Surrogate-model predictions

[ML-HSE06] diamond cubic Si, sodium-antimony pair (Na(i)–Sb(Si)): complex binding energy (Sb(Si)^{+} + Na(i)^{+} + 2 e⁻ ⇌ (Sb(Si)-Na(i))^{0}, isolated defects minus complex) = -0.05 eV
[ML-estimated HSE06] 4H-SiC, beryllium-tellurium pair (Be(i)–Te(Si)) (remark: shallow levels aren't counted): trap level E_t − E_v (2+/4+) = 0.74 eV
[ML-predicted HSE06] α-Al2O3 (R-3c), Zn on Al's site next to interstitial C (remark: shallow levels aren't counted): trap level E_t − E_v (+/3+) = 2.69 eV
[ML-HSE06] o-HfO2 (Pca2_1, #29), zirconium-rhenium pair (Zr(Hf)–Re(Hf)) (remark: shallow levels aren't counted): trap depth E_c − E_t (4−/3−) = 0.63 eV